Machine-learning estimates, not calculations

a body-centered cubic Nb(100)/tetragonal K2PdCl4(001) stack was studied in ML-r²SCAN+rVV10 (remark: this method failed a lab check: work of separation), where its interfacial work of separation equals 2.19 J/m².

Within ML-r²SCAN+rVV10, P63/mmc Ti3SiC2(0001) on F-43m AlAs(111)B (remark: this method failed a lab check: work of separation) is found to have an interfacial work of separation of 3.55 J/m².

a face-centered cubic Pb(100)/full-Heusler Co2FeAl(111) stack was studied in ML-r²SCAN+rVV10, where its interfacial work of separation equals 2.44 J/m².

Within ML-r²SCAN+rVV10, a cubic Cu3TaSe4(110)/orthorhombic RuGa2(111) stack is found to have an interfacial work of separation of 1.14 J/m².

Within ML-r²SCAN+rVV10, a hexagonal Re(10-11)/orthorhombic Cu3Ge(001) stack is found to have an interfacial work of separation of 4 J/m².

Fm-3m Co2FeAl(100) on Fm-3m K2SiF6(111) was studied in ML-r²SCAN+rVV10 (remark: this method failed a lab check: work of separation), where its interfacial work of separation equals 0.26 J/m².

a CsCl-type TiRe(111)/hexagonal MoSe2(0001) stack was studied in ML-r²SCAN+rVV10 (remark: this method failed a lab check: work of separation), where its interfacial work of separation equals 1.56 J/m².

an orthorhombic K2S3(010)/tetragonal WO3(001) stack was studied in ML-r²SCAN+rVV10, where its interfacial work of separation equals 0.61 J/m².

a MAX-phase Ti2GaN(0001)/cubic Ar(110) stack was studied in ML-r²SCAN+rVV10 (remark: this method failed a lab check: work of separation), where its interfacial work of separation equals 0.17 J/m².

a tetragonal SrWO4(001)/trigonal BaSb2O6(10-12) stack was studied in ML-r²SCAN+rVV10, where its interfacial work of separation equals 1.04 J/m².

NiAl(110) on SiC(10−10) (4H structure) was studied in ML-r²SCAN+rVV10 (remark: this method failed its lab check), where its interfacial work of separation equals 2.55 J/m².

a MgCu2-type NdPt2(110)/413 MAX phase AlTi4N3(0001) stack was studied in ML-r²SCAN+rVV10, where its interfacial work of separation equals 4.27 J/m².

Pt(001) in contact with MoO2(010) was studied in ML-r²SCAN+rVV10 (remark: this method has passed no lab check, and failed one on pairs that react), where its interfacial work of separation equals 1.62 J/m².

Within ML-r²SCAN+rVV10, Rh(111) in contact with Nb-terminated Nb2AlC(0001) (remark: this method has passed no lab check, and failed one on pairs that react) is found to have an interfacial work of separation of 6.07 J/m².

Within ML-r²SCAN+rVV10, an orthorhombic PdP2O6(010)/tetragonal BaZrN2(001) stack is found to have an interfacial work of separation of 1.18 J/m².

a rhombohedral HgIn(10-14)/orthorhombic BaCeO3(001) stack was studied in ML-r²SCAN+rVV10 (remark: this method failed a lab check: work of separation), where its interfacial work of separation equals 0.92 J/m².

Within ML-r²SCAN+rVV10, a hexagonal Zr5Al3C(10-11)/rhombohedral RbTbSe2(10-14) stack (remark: this method failed a lab check: work of separation) is found to have an interfacial work of separation of 1.32 J/m².

an orthorhombic Pd3S(001)/tetragonal CuGaSe2(101) stack was studied in ML-r²SCAN+rVV10 (remark: this method failed a lab check: work of separation), where its interfacial work of separation equals 1.35 J/m².

Within ML-r²SCAN+rVV10, a t-HfO2(001)/cubic SrCl2(111) stack is found to have an interfacial work of separation of 0.41 J/m².

Within ML-r²SCAN+rVV10, CoAl(110) in contact with Ti2N(110) (remark: this method has passed no lab check, and failed one on pairs that react) is found to have an interfacial work of separation of 3.2 J/m².

Within ML-r²SCAN+rVV10, a tetragonal WSi2(101)/orthorhombic Sr2Sn(001) stack (remark: this method failed a lab check: work of separation) is found to have an interfacial work of separation of 1.64 J/m².

Within ML-r²SCAN+rVV10, a cubic LaCd(110)/cubic Cu3VS4(110) stack (remark: this method failed a lab check: work of separation) is found to have an interfacial work of separation of 1.87 J/m².

a TiSi2(111) (Fddd)/cubic RbCl(110) stack was studied in ML-r²SCAN+rVV10 (remark: this method failed a lab check: work of separation), where its interfacial work of separation equals 0.3 J/m².

Within ML-r²SCAN+rVV10, Bi(0001) in contact with diamond-structured C(110) (remark: this method failed its lab check) is found to have an interfacial work of separation of 1.95 J/m².

Within ML-r²SCAN+rVV10, an orthorhombic ZrPtGe(101)/cubic Fe(110) stack is found to have an interfacial work of separation of 3.65 J/m².

Within ML-r²SCAN+rVV10, a tetragonal CuAl2(110)/CsCl-type TiRe(100) stack is found to have an interfacial work of separation of 5.05 J/m².

P63/m Nb3Se4(10-10) on I41md TaAs(001) was studied in ML-r²SCAN+rVV10, where its interfacial work of separation equals 2.05 J/m².

Within ML-r²SCAN+rVV10, a hexagonal Nb5N6(0001)/B2 NdHg(111) stack is found to have an interfacial work of separation of 2.83 J/m².

a hexagonal YSi2(11-20)/trigonal La2O3(0001) stack was studied in ML-r²SCAN+rVV10 (remark: this method failed a lab check: work of separation), where its interfacial work of separation equals 1.28 J/m².

a tetragonal HfSiS(001)/monoclinic InTaO4(010) stack was studied in ML-r²SCAN+rVV10 (remark: this method failed a lab check: work of separation), where its interfacial work of separation equals 1.31 J/m².

a cubic CoAl(110)/orthorhombic SiSe2(110) stack was studied in ML-r²SCAN+rVV10 (remark: this method failed a lab check: work of separation), where its interfacial work of separation equals 0.46 J/m².

Within ML-r²SCAN+rVV10, a tetragonal MoSi2(001)/hexagonal Mg(10-11) stack is found to have an interfacial work of separation of 2.04 J/m².